Machine-learned estimates follow: all values approximate what the named method would give, and none is a calculation or measurement. Some random noise has been added.

As for a substitutional bismuth atom at the Ge(001) face beneath a layer of CoSi (FeSi type) (remark: an idealized interface), the segregation energy per atom (most stable interface position minus a position inside the semiconductor) with estimated r²SCAN comes out at -1.25 eV.
Question: For the a-Y0.8Ta0.2O1.7/SiGe3(001) interface with tungsten at an interstitial site (remark: an idealized interface; a learned potential made the glass), what is the segregation energy (minimum dopant energy over interface sites minus its energy within the semiconductor) in estimated r²SCAN? Answer: -0.3 eV.
When one chlorine atom in an interstitial position at the interface of RuO2 (rutile type) on Si(110) (remark: an idealized interface) is treated with estimated r²SCAN, the interface segregation energy is -4.8 eV.
Density functional theory with estimated r²SCAN puts the dopant segregation energy (best interface site relative to the semiconductor interior, negative if the interface is preferred) for interstitial manganese at the interface between CoSi2 and Si(111) (remark: an idealized interface) at -3.52 eV.
Checked the estimated r²SCAN bulk-to-interface segregation energy for substitutional nitrogen on the Si site at the interface of Si(001) with an overlayer of YIr (remark: an idealized interface) and got -2.43 eV.
The estimated r²SCAN data give the dopant segregation energy for an extra fluorine atom between lattice sites at the buried interface of Ca-covered Si(111) (remark: an idealized interface) as about -3.10 eV.
The estimated r²SCAN segregation energy (energy change on moving the dopant from inside the semiconductor to its most stable interface site) for a substitutional antimony atom in the interfacial region of Li/Si(001) (remark: an idealized interface) is about -3.2 eV.
The estimated r²SCAN interfacial segregation energy for substitutional bismuth placed at the a-Tb2O3-on-Si(001) interface (remark: an idealized interface; a learned potential made the glass) is about -1.1 eV.
If you need the segregation energy (final minus initial energy as the dopant leaves the semiconductor interior for the best interface site) for fluorine at an interstitial site at the boundary between Si(001) and a film of Pd2As (remark: an idealized interface), estimated r²SCAN gives about -0.69 eV.
The value we adopt for the estimated r²SCAN interface segregation energy (lowest-energy interface site minus semiconductor bulk site) of the beryllium-on-Si substitution at the interface that SiGe(110) forms with Nb3Ge (remark: an idealized interface) is -1.46 eV.
Entry for the copper interstitial at the interface of Ge(110) with an overlayer of LaSi (remark: an idealized interface): estimated r²SCAN segregation energy (negative when the best interface site is more stable than a site inside the semiconductor) = -1.9 eV.
